amorphous Si₀.₅₇Y₀.₂₉Al₀.₁₄O₁.₂₅₄N₀.₃₅₄; ML-HSE06 (remark: a learned potential made the glass); predicted band gap including tail states 4.69 eV
amorphous Ge₂₁S₅₁Se₂₈; ML-HSE06 (remark: a learned potential made the glass); predicted electronic band gap ignoring tail states 2.85 eV
amorphous Ge₄₈Si₁₃S₃₀Se₉; ML-r2SCAN+D3 (remark: a learned potential made the glass); predicted electronic band gap ignoring tail states 1.44 eV
amorphous Si₀.₆₉Mg₀.₃₁O₀.₈₆₃N₀.₅₅₂; ML-r2SCAN (remark: a learned potential made the glass); predicted band gap including tail states 3.34 eV
amorphous 75.8SiO₂-19.3Y₂O₃-5La₂O₃ (mol%); ML-r2SCAN (remark: a learned potential made the glass); predicted band gap including tail states 4.62 eV
amorphous 71SiO₂-22.6La₂O₃-3.9Ta₂O₅-2.6Sc₂O₃ (mol%); ML-r2SCAN (remark: a learned potential made the glass); predicted band gap including tail states 4.44 eV
amorphous Si₀.₆₄Sr₀.₃Ti₀.₀₆O₁.₄₈N₀.₁₄₆; ML-HSE06 (remark: a learned potential made the glass); predicted band gap including tail states 4.07 eV
amorphous Ge₂₂Sb₇Se₅₃Te₁₈; ML-r2SCAN+D3 (remark: a learned potential made the glass); predicted electronic band gap ignoring tail states 1.45 eV
amorphous Si₁₅As₂₃Te₄₉Se₁₃; ML-HSE06 (remark: a learned potential made the glass); predicted electronic band gap ignoring tail states 1.66 eV
amorphous 30.8Y₂O₃-50.3MgO-9.1La₂O₃-9.8SiO₂ (mol%); ML-HSE06 (remark: a learned potential made the glass); predicted band gap including tail states 4.88 eV
amorphous Y₀.₄₇Si₀.₄₁Sc₀.₁₂O₁.₂₄N₀.₃₁; ML-HSE06 (remark: a learned potential made the glass); predicted band gap including tail states 4.48 eV
amorphous 51SiO₂-44SrO-5TiO₂ (mol%); ML-r2SCAN (remark: a learned potential made the glass); predicted band gap including tail states 3.63 eV
amorphous Si₀.₉₁Mg₀.₀₉O₁.₀₅₇N₀.₅₆₉; ML-HSE06 (remark: a learned potential made the glass); predicted band gap including tail states 4.56 eV
amorphous Ge₂₄Ga₁₈As₈Te₅₀; ML-r2SCAN+D3 (remark: a learned potential made the glass); predicted electronic band gap ignoring tail states 1.12 eV
amorphous Ge25Se21Si13S41; ML-r2SCAN+D3 (remark: a learned potential made the glass); predicted electronic band gap ignoring tail states 2.13 eV
amorphous 67.5SiO₂-19.2Al₂O₃-13.2Y₂O₃ (mol%); ML-r2SCAN (remark: a learned potential made the glass); predicted band gap including tail states 4.63 eV
amorphous 60.2SiO₂-32.3MgO-7.5Al₂O₃ (mol%); ML-r2SCAN (remark: a learned potential made the glass); predicted band gap including tail states 4.36 eV
amorphous Sb14As10Te66Se10; ML-HSE06 (remark: a learned potential made the glass); predicted electronic band gap ignoring tail states 1.20 eV
amorphous As₈Si₁₇S₅₀Te₂₅; ML-r2SCAN+D3 (remark: a learned potential made the glass); predicted electronic band gap ignoring tail states 1.67 eV
amorphous 85.4SiO₂-4.2La₂O₃-6.2TiO₂-4.2MgO (mol%); ML-r2SCAN (remark: a learned potential made the glass); predicted band gap including tail states 3.55 eV
amorphous 72.2SiO₂-10.7Al₂O₃-7.7Y₂O₃-9.5SrO (mol%); ML-HSE06 (remark: a learned potential made the glass); predicted band gap including tail states 5.73 eV
amorphous As₂₅Sb₁₆Te₁₅Se₄₄; ML-r2SCAN+D3 (remark: a learned potential made the glass); predicted electronic band gap ignoring tail states 1.38 eV
amorphous Si₁₄Ga₁₁Se₅₂S₂₃; ML-HSE06 (remark: a learned potential made the glass); predicted electronic band gap ignoring tail states 2.32 eV
amorphous Si55Sc45 oxynitride with 29% N; ML-r2SCAN (remark: a learned potential made the glass); predicted band gap including tail states 3.22 eV